Surrogate-model predictions

{"compound": "Cu(110) [Fm-3m] deposited on FeRh(110) [Pm-3m]", "method": "ML-predicted r2SCAN+rVV10", "ideal work of separation [J m-2]": 3.53}
{"compound": "Ru(0001)/CrB-structured TaB(101) stack", "method": "ML-predicted r2SCAN+rVV10", "remark": "this method has passed no lab check, and failed one on pairs that react", "ideal work of separation [J m-2]": 4.63}
{"compound": "Cs2GeF6(110) [Fm-3m] deposited on BN(110) [F-43m]", "method": "ML-predicted r2SCAN+rVV10", "ideal work of separation [J m-2]": 0.38}
{"compound": "Ce(111)/spinel-structured ZnGa2O4(001) stack", "method": "ML-predicted r2SCAN+rVV10", "remark": "this method failed a lab check: a work of adhesion's change between two substrates", "ideal work of separation [J m-2]": 2.05}
{"compound": "Ti3InN(110) [Pm-3m] deposited on Ca2Nb2O7(110) [Fd-3m]", "method": "ML-predicted r2SCAN+rVV10", "remark": "this method failed a lab check: work of separation", "ideal work of separation [J m-2]": 2.17}
{"compound": "Fm-3m TaN(100) on P63/mmc MnSb(10-10)", "method": "ML-predicted r2SCAN+rVV10", "ideal work of separation [J m-2]": 1.18}
{"compound": "I4/mmm Y2BiO2(101) on Fd-3m LaNi2(100)", "method": "ML-predicted r2SCAN+rVV10", "ideal work of separation [J m-2]": 2.14}
{"compound": "Cmcm Pd3S(001) on F-43m CdTe(110)", "method": "ML-predicted r2SCAN+rVV10", "remark": "this method failed a lab check: work of separation", "ideal work of separation [J m-2]": 1.42}
{"compound": "Nb5Te4(110) [I4/m] deposited on ZrSiSe(001) [P4/nmm]", "method": "ML-predicted r2SCAN+rVV10", "ideal work of separation [J m-2]": 0.43}
{"compound": "Au(100) [Fm-3m] deposited on Ge2As2Te5(0001) [P-3m1]", "method": "ML-predicted r2SCAN+rVV10", "remark": "this method failed a lab check: work of separation", "ideal work of separation [J m-2]": 1.11}
{"compound": "HfRu(110) [Pm-3m] deposited on LiF(100) [Fm-3m]", "method": "ML-predicted r2SCAN+rVV10", "remark": "this method failed a lab check: work of separation", "ideal work of separation [J m-2]": 0.55}
{"compound": "HfW2(100) [Fd-3m] deposited on YB2(11-20) [P6/mmm]", "method": "ML-predicted r2SCAN+rVV10", "ideal work of separation [J m-2]": 3.94}
{"compound": "Ra(110) [Im-3m] deposited on Y3Ge5(010) [Fdd2]", "method": "ML-predicted r2SCAN+rVV10", "ideal work of separation [J m-2]": 1.2}
{"compound": "Co2MnAl(111) [Fm-3m] deposited on Mo2GaC(0001) [P63/mmc]", "method": "ML-predicted r2SCAN+rVV10", "ideal work of separation [J m-2]": 5.07}
{"compound": "Cu(100) [Fm-3m] deposited on Mo3B2(110) [P4/mbm]", "method": "ML-predicted r2SCAN+rVV10", "ideal work of separation [J m-2]": 4.18}
{"compound": "TiSe(10-10) [P63/mmc] deposited on TlF(100) [Pbcm]", "method": "ML-predicted r2SCAN+rVV10", "remark": "this method failed a lab check: work of separation", "ideal work of separation [J m-2]": 0.23}
{"compound": "Ba(110)/BN(0001) (layered boron nitride type) stack", "method": "ML-predicted r2SCAN+rVV10", "remark": "this method failed its lab check", "ideal work of separation [J m-2]": 0.2}
{"compound": "Nb(111) [Im-3m] deposited on K2O(111) [Fm-3m]", "method": "ML-predicted r2SCAN+rVV10", "remark": "this method failed a lab check: work of separation", "ideal work of separation [J m-2]": 2.09}
{"compound": "C2/m Ni3Sn4(100) on P4/mbm Hf3Si2(111)", "method": "ML-predicted r2SCAN+rVV10", "ideal work of separation [J m-2]": 3.35}
{"compound": "YH2(111) [Fm-3m] deposited on Cu2CdGeTe4(001) [I-42m]", "method": "ML-predicted r2SCAN+rVV10", "remark": "this method failed a lab check: work of separation", "ideal work of separation [J m-2]": 1.25}
{"compound": "NbSe3(001) [P21/m] deposited on TiSe(10-10) [P63/mmc]", "method": "ML-predicted r2SCAN+rVV10", "ideal work of separation [J m-2]": 0.88}
{"compound": "Pt2Si(100) [I4/mmm] deposited on Tc(0001) [P63/mmc]", "method": "ML-predicted r2SCAN+rVV10", "ideal work of separation [J m-2]": 4.11}
{"compound": "TiSi2(010) [Cmcm] deposited on Pt2Te3(0001) [R-3m]", "method": "ML-predicted r2SCAN+rVV10", "ideal work of separation [J m-2]": 1.58}
{"compound": "P6422 TaSi2(0001) on Fm-3m CaS(100)", "method": "ML-predicted r2SCAN+rVV10", "remark": "this method failed a lab check: work of separation", "ideal work of separation [J m-2]": 1.24}